## Al2 La8 Rh1(010) surface (Immm, No. 71)
ML-r²SCAN results
surface energy: 0.8 J/m2

## AlAs<sub>0.8125</sub>P<sub>0.1875</sub>/GaAs<sub>0.4375</sub>P<sub>0.5625</sub> (substrate: GaAs(001))
ML-HSE06 + spin-orbit coupling results
remark: this method failed a lab check
electron barrier from the first layer into the second: 0.2 eV

## As2 S3 Sc4 (P-1, No. 2)
ML-r2SCAN+rVV10 results
shear modulus: 49 GPa

## Ba1 F8 Mn1 Ni2 (I-4, No. 82)
ML-r2SCAN+U results
estimated band gap: 4.0 eV